ML estimates for materials that may not exist (not simulated directly):

Ag(C2H6O2S)(CO) in P-1 was studied in ML-r²SCAN+rVV10, where its estimated bandgap energy equals 3.5 eV.
InGaAs (In fraction 0.5)/Al0.8125Ga0.1875As0.25Sb0.75 on InP(001) was studied in ML-HSE06 + SOC (remark: this method failed a lab check), where its conduction band offset of Al0.8125Ga0.1875As0.25Sb0.75 with respect to In0.5Ga0.5As equals 0.9 eV.
Within ML-r²SCAN+rVV10, Ba2Mg2Sb2O in I4/mmm is found to have an effective mass of a hole (m*h) of 0.4 m0.
Within an ML model of a learned potential, a-Te0.77Ta0.23O1.756N0.239 is found to have a density ρ of 5.2 g/cm³.
Mg3ZnSi3As6Se in R3 was studied in ML-r²SCAN, where its effective mass of a hole (m*h) equals 0.6 m0.
Si0.25Ge0.75/Zn0.1875Mg0.8125S on Ge(110) was studied in ML-HSE06 + SOC (remark: this method failed a lab check), where its conduction band offset of Zn0.1875Mg0.8125S with respect to Si0.25Ge0.75 equals 0.4 eV.
Within ML-HSE06 on a learned potential's paths, Ag migration by the interstitial mechanism in AgZnAlSe3 in Cm (charge: 1, path: the easiest) is found to have a migration barrier of 0.1 eV.
YF2(121) in P42/m was studied in ML-r²SCAN+D4, where its surface energy γ equals 0.6 J/m².
a-Si0.72Ba0.28O0.545N0.784 was studied in ML-r²SCAN+rVV10 (remark: a learned potential made the glass), where its formation energy per atom (E_form) equals -1.9 eV/atom.
Within ML-r²SCAN with hybrid band edges, amorphous Sc0.9Zr0.1O1.55 on monolayer WS2 (remark: a learned potential made the glass; this method failed a lab check) is found to have a conduction band offset of Sc0.9Zr0.1O1.55 with respect to WS2 of 2.3 eV.
Within ML-r²SCAN, Si(110) covered by Nb3Ga is found to have an interfacial energy σ of 0.1 J/m².
SrCaCuO3(051) in Imm2 was studied in ML-r²SCAN, where its surface energy γ equals 1.1 J/m².
Within ML-r²SCAN, amorphous 48.1Al2O3–51.9MgO (mol%) (remark: a learned potential made the glass) is found to have an estimated bandgap with tail states of 3.8 eV.
Within ML-r²SCAN+rVV10, CuZn(110) on YF3(111) (β-YF3 structure) (remark: this method failed a lab check) is found to have an interfacial work of separation of 0.5 J/m².
Within an ML model of a dielectric-dependent hybrid + SOC, β-Ga2O3/β-AlIn0.25Ga0.75O3 on β-Al0.5Ga1.5O3(−201) (remark: this method failed a lab check) is found to have a valence band offset of β-Ga2O3 with respect to β-AlIn0.25Ga0.75O3 of 0.0 eV.
ReRu(001) in Pm-3m was studied in ML-r²SCAN, where its surface energy γ equals 3.0 J/m².
The point defect V(B)[0] in Ag3BS4 in Pmn21 (B-rich chemical potentials) was studied in ML-r²SCAN+rVV10, where its defect formation energy equals 2.8 eV.
The (100) surface of Mg3BiN in Pm-3m (from the bulk band edges) was studied in ML-r²SCAN, where its ionisation energy equals 4.3 eV.
Hf2(SiN2)F6 in P42/mcm was studied in ML-r²SCANh, where its ion-clamped dielectric constant equals 3.3.
Within ML-r²SCAN, amorphous Al37Zn31In25Hf7 oxide (remark: a learned potential made the glass) is found to have a dielectric constant κ (static) of 13.
a V3B4(001) contact on Pr2O2S(01-11) was studied in ML-r²SCAN+rVV10 with HSE06 band edges (remark: this method failed a lab check; 4f levels left out), where its Schottky barrier Φn equals 0.7 eV.
Within ML-HSE, MgZn3Hg2Se6 in Cc is found to have an estimated bandgap energy of 1.6 eV.
Within ML-r²SCAN+rVV10, bilayer AlSiTe3 (remark: this method failed a lab check) is found to have a work of adhesion of 0.25 J/m².
Within ML-HSE, Li7Ti8AgSe16 in P4/nmm is found to have an estimated bandgap energy of 0.1 eV.
Within ML-r²SCAN, Y2PtC in P63/mmc is found to have a Drude plasma frequency of 2.1 eV.
The point defect Pb(Tl) in TlLuTe2 in R-3m was studied in ML-HSE (remark: further charges may be stable), where its (0/+1) CTL above the VBM equals 0.8 eV.
Within ML-r²SCAN, the (12-3) surface of Cu3Zn2O5 in P2 (from the bulk band edges) is found to have an ionisation energy of 5.3 eV.
Li2PdSi(101) in P42/mmc was studied in ML-r²SCAN, where its electron work function equals 2.9 eV.
bilayer CrSbS4 was studied in ML-r²SCAN+rVV10 (remark: this method failed a lab check), where its work of adhesion equals 0.27 J/m².
SrCa7Mg4O12 in P3m1 (at 300 K) was studied in ML-r²SCAN, where its isotopically pure κph equals 6 W m⁻¹ K⁻¹.
Ni(111) deposited on Hf-terminated HfB2(0001) was studied in ML-r²SCAN+rVV10 (remark: this method failed a lab check), where its interfacial work of separation equals 5.4 J/m².
Within ML-r²SCAN+rVV10, C8H14CdCl2N6O2 in P-1 is found to have an average electron effective mass of 7 m0.